Estimates, from a fitted model

# ML-estimated bulk modulus [gigapascals]; ML-estimated formation energy [eV/atom]
CdC₂O₂ 61 -0.76
Y₃AlO₆ 157 -3.84
BRu₃ [Pnma] 309 -0.13
ScMo₂ 172 -0.06
TbP₇Se₉S₄ 18.0 -0.41
CsV [Pm-3m] 11.2 0.26
Cs₂V₀.₂Te₀.₈H₁₀N₂O₁₄ 17.6 -0.99
TlFe₂Br₅ 17.1 -0.84
Mg(ClO₃)₂ 21.3 -0.68
CaMg₂Al₈GeO₁₇ 159 -3.30
Cs4EuCl6 16.2 -2.38
LuITe 21.7 -1.49
Zn₀.₉₇₆Fe₀.₀₁₁Ca₀.₀₀₃Mg₀.₀₀₁CO₃ 129 -1.69
TiMnAs 123 -0.72
Ba6YP7O25 64 -3.16
ReRuCoMn 241 -0.06